Machine-learning estimates for real and hypothetical materials (not first-principles results):

Calculations on paraelectric K<sub>2</sub>SeO<sub>4</sub> with ML-r²SCAN yield an electronic permittivity of 2.39.
Calculations on Mn3O5(OH) in Pnma with ML-r²SCAN yield an electronic permittivity of 6.96.
Calculations on AgNiCoO4 in P-1 with ML-r²SCAN yield an electronic permittivity by r2SCAN of 11.6.
With ML-r²SCAN, we obtain for KHo<sub>2</sub>CuSe<sub>4</sub> in Cmcm, #63 an electronic permittivity by r2SCAN of 6.57.